Learned estimates of DFT results for materials that may not exist (not simulated directly):

K3VO3S (P21/m)
functional: ML-r²SCAN
elastic constant (C12): 19 GPa

Pd₆AlSc₅ (Immm)
functional: ML-r²SCAN
elastic constant (C12): 102 GPa

InAuCoGa (F-43m)
functional: ML-r²SCAN
elastic constant (C12): 111 GPa

Pa₃Ge₅ (P-4n2)
functional: ML-r²SCAN
elastic constant (C12): 68 GPa

Cd₂HgTe₂O (Cmc2₁)
functional: ML-r²SCAN+rVV10 and r²SCAN
elastic constant (C12): 46 GPa

YZnO₂ (P6₃/mmc)
functional: ML-r²SCAN
elastic constant (C12): 87 GPa

Bi₃Ag₆InB₂S₁₂ (P2)
functional: ML-r²SCAN
elastic constant (C12): 33 GPa

Rh₁₆Ir₈TiZr₇C₄ (Pm)
functional: ML-r²SCAN
elastic constant (C12): 173 GPa